Wherever a method is named below, the value is a machine-learned estimate of what it would give, not a calculation or measurement. Some random noise has been added.

[ML-estimated HSE06] The pair binding energy (neutral charge states, negative if unbound) for As at a site normally held by Si and Cd on the Si sublattice on neighbouring sites in hafnon, HfSiO4 is 5.4 eV.
Applied to a pair of adjacent defects in cuprite Cu2O comprising Hf substituting for Cu and Mn at an interstitial site, ML-estimated HSE06 gives the pair binding strength (energy by which the neutral pair lies below its separate neutral constituents) as 2.3 eV.
The value we adopt for the ML-estimated HSE06 neutral binding energy (referenced to the two isolated neutral defects, positive if pairing is favoured) of the vanadium interstitial next to Cl occupying one O site in ZrSiO4 (I41/amd) is about -0.94 eV.
Within ML-estimated HSE06, the neutral complex binding energy for As substituting for O adjacent to interstitial W in quartz-type GeO2 comes to 2.84 eV.
Result for the Zn_Al substitutional defect directly beside S substituting for N in wurtzite AlN, ML-estimated HSE06 level, neutral binding energy (referenced to the two isolated neutral defects, positive if pairing is favoured): 5.3 eV.
The table lists the ML-estimated HSE06 defect-pair binding energy (all species neutral, positive for attraction) for Ru substituting for In immediately neighbouring a single C interstitial in In2O3 as 1.5 eV.
According to ML-estimated HSE06, the defect-pair binding energy for a pair of adjacent defects in monolayer MoSe2 comprising one Pd atom in place of a host Mo atom and the W adatom (remark: all defects neutral) equals 3.0 eV.
With exchange and correlation described by ML-estimated HSE06, the neutral complex binding energy for a complex of the Bi_Se substitutional defect and Br occupying one Se site at nearest-neighbour separation in monolayer WSe2 is 1.2 eV.
Q: What is the ML-estimated HSE06 pair binding strength (energy by which the neutral pair lies below its separate neutral constituents) for a pair of adjacent defects in zinc-blende InP comprising interstitial Co and the Ga-on-In substitution? A: 0.3 eV.
The ML-estimated HSE06 data give the pairing energy (isolated neutral defects minus neutral pair, positive if bound) for the 1NN complex of interstitial Li with the Al interstitial in diamond as about 2.8 eV.
The table lists the ML-estimated HSE06 pairing energy (isolated neutral defects minus neutral pair, positive if bound) for Ba at a site normally held by Ge directly beside the S-on-O substitution in GeO2 (P3121) as 2.73 eV.
The defect-pair binding energy that ML-estimated HSE06 assigns to substitutional C on the Hf site directly beside Sn at a site normally held by Hf in monoclinic HfO2 (remark: all defects neutral) is 0.5 eV.
Result for the Mo interstitial with Na occupying one Al site as its nearest neighbour in wurtzite AlN, ML-estimated HSE06 level, defect-pair binding energy (all species neutral, positive for attraction): 6.42 eV.
The ML-estimated HSE06 value of the neutral-pair binding energy (positive when the pair is more stable than its separate neutral parts) for an interstitial Cr atom adjacent to B on the Ge sublattice in GeO2 (P42/mnm) is 5.53 eV.
